Compound	Symmetry	Case	Functional	Result
Co4ZnGe	P4/mmm	-	ML-DFT-r2SCAN	lowest plasmon excitation energy 17 eV
Zn3InPTe3	Immm	at 300 K	ML-DFT-r2SCAN	wavenumber below which vibrational modes carry 50% of the heat current 35 1/cm
ZrNi4Al3	R-3m	-	ML-DFT-r2SCAN	largest local spin moment inside an integration sphere 0.3 μB
SrLa2Ge3Pt3	P-6m2	-	ML-DFT-r2SCAN	optical absorption per unit volume of a small spherical particle in water between 400 and 700 nm 22 μm²/μm³